Surrogate-model predictions

Y (0001) coating on Mg-terminated MgB2 (0001); surrogate r²SCAN+rVV10 (remark: this method has passed no lab check, and failed one on pairs that react); work of separation 2.04 J/m²
film of Pt2Si (100) (I4/mmm) on Nb3Se4 (10-10) (P63/m); surrogate r²SCAN+rVV10; work of separation 1.61 J/m²
film of Rh (100) (Fm-3m) on CaWO4 (001) (I41/a); surrogate r²SCAN+rVV10 (remark: this method failed a lab check: work of separation); work of separation 1.08 J/m²
film of MnAl (001) (P4/mmm) on Ti3InN (100) (Pm-3m); surrogate r²SCAN+rVV10; work of separation 3.57 J/m²
film of YPt3 (100) (Pm-3m) on ZnGeAs2 (100) (I-42d); surrogate r²SCAN+rVV10 (remark: this method failed a lab check: work of separation); work of separation 2.86 J/m²
film of V3Ge (110) (Pm-3n) on BaPd (010) (Cmcm); surrogate r²SCAN+rVV10; work of separation 1.77 J/m²
film of SrPd5 (0001) (P6/mmm) on LiCoO2 (0001) (R-3m); surrogate r²SCAN+rVV10 (remark: this method failed a lab check: work of separation); work of separation 1.21 J/m²
Ce (001) coating on Si-terminated W5Si3 (110); surrogate r²SCAN+rVV10 (remark: this method has passed no lab check, and failed one on pairs that react); work of separation 2.92 J/m²